Rough figures, taken from calculations and perturbed at random

Formula, Symmetry, System, Method, Remark, Result
wurtzite GaN, P63mc, Li on Ga's site next to Mg on Ga's site, approximate HSE06 hybrid DFT, -, transition level above valence band (-2/-3) 1.79 eV
monoclinic HfZrO4, Pc, "(Sc_Hf + La_Hf) complex, ordered mixed crystal", approximate HSE06 hybrid DFT, the host may rearrange around La_Hf–Sc_Hf(0), binding energy (positive if they attract) (between neutral defects) 1.35 eV
corundum (Al2O3), -, (F_O + F_O) complex, approximate HSE06 hybrid DFT, -, binding energy (positive if they attract) (F_O(+1) + F_O(+1) → F_O–F_O(+2)) -0.06 eV
wurtzite AlN, P63mc, (Zn_Al + Ca_Al) complex, approximate HSE06 hybrid DFT, -, transition level above valence band (0/-1) 0.83 eV
monoclinic HfO2, P21/c, vacancy of Hf next to interstitial H, approximate HSE06 hybrid DFT, the host may rearrange around v_Hf(-2), binding energy (positive if they attract) (v_Hf(-2) + H_i(+1) → v_Hf–H_i(-1)) 2.22 eV
m-ZrO2, -, (Vac_O + Ta_Zr) complex, approximate HSE06 hybrid DFT, -, binding energy (positive if they attract) (Ta_Zr(+1) + v_O(0) → Ta_Zr–v_O(+1)) 0.04 eV
c-Si, -, (In_Si + B_Si) complex, approximate HSE06 hybrid DFT, -, binding energy (positive if they attract) (B_Si(-1) + In_Si(0) + h⁺ → B_Si–In_Si(0)) 0.74 eV
diamond-cubic Ge, -, (N_Ge + In_Ge) complex, approximate HSE06 hybrid DFT, -, binding energy (positive if they attract) (between neutral defects) 1.54 eV
tetragonal HfSiO4, I41/amd, "C_i diffusion, zircon-type, q=-2", approximate r2SCAN meta-GGA, -, migration barrier (along [1 0 0]) 1.33 eV
cubic GaAs, -, (In_Ga + In_Ga) complex, approximate HSE06 hybrid DFT, -, binding energy (positive if they attract) (between neutral defects) -0.22 eV
MgO, Fm-3m, B on Mg's site next to Sc on Mg's site, approximate HSE06 hybrid DFT, -, binding energy (positive if they attract) (B_Mg(+1) + Sc_Mg(+1) → B_Mg–Sc_Mg(+2)) 0.65 eV
cubic C, Fd-3m, (C_i + C_i) complex, approximate HSE06 hybrid DFT, -, binding energy (positive if they attract) (Fermi level at the valence band's top) 5.43 eV